Surrogate-model predictions

| Formula | Theory | Remark | W_sep [J m-2] |
|---|---|---|---|
| Pm-3m Ba3SnO(100)/P2_1/c Pb2O3(10-1) junction | ML-r2SCAN+rVV10 | this method failed a lab check: work of separation | 2.37 |
| I4/mmm NbPd3(112)/Pmmn RuB2(100) junction | ML-r2SCAN+rVV10 | - | 4.2 |
| Cmcm CaAg(111)/Im-3m Ir3Ge7(110) junction | ML-r2SCAN+rVV10 | - | 2.08 |
| Im-3m K(100)/R-3m BaTiF6(10-10) junction | ML-r2SCAN+rVV10 | this method failed a lab check: work of separation | 0.81 |
| P-3m1 Mg3Sb2(0001)/P6_3mc PbI2(0001) junction | ML-r2SCAN+rVV10 | - | 0.28 |
| I4/mmm La2BiO2(101)/Pnma Ru2Si(010) junction | ML-r2SCAN+rVV10 | - | 1.98 |
| Sr(001)/scheelite-structured BaWO4(101) stack | ML-r2SCAN+rVV10 | this method failed a lab check: a work of adhesion's change between two substrates | 0.66 |
| P4/mmm TaRu(111) on P63/mmc MoS2(0001) | ML-r2SCAN+rVV10 | this method failed a lab check: work of separation | 1.49 |
| P6/mmm YCu5(0001) on P41212 TeO2(101) | ML-r2SCAN+rVV10 | this method failed a lab check: work of separation | 2.06 |
| Cmcm ScSi(010)/Cmc2_1 BaZnF4(110) junction | ML-r2SCAN+rVV10 | this method failed a lab check: work of separation | 1.51 |
| P6_3/mmc Zr(10-10)/Cmcm ZrGe2(010) junction | ML-r2SCAN+rVV10 | - | 3.96 |
| Pm-3m LaPd3(111)/P6/mmm NbB2(0001) junction | ML-r2SCAN+rVV10 | - | 3.84 |
| P42/mnm GeO2(100) on P4/nmm NdOCl(001) | ML-r2SCAN+rVV10 | - | 0.36 |
| P2_12_12 Pd7Se4(010)/C2/m NbSb2(10-1) junction | ML-r2SCAN+rVV10 | - | 1.58 |
| P63/mmc MoTe2(0001) on I41/amd ThSiO4(100) | ML-r2SCAN+rVV10 | - | 0.38 |
| P21212 Pd7Se4(010) on Fd-3m Gd2Ti2O7(110) | ML-r2SCAN+rVV10 | this method failed a lab check: work of separation | 1 |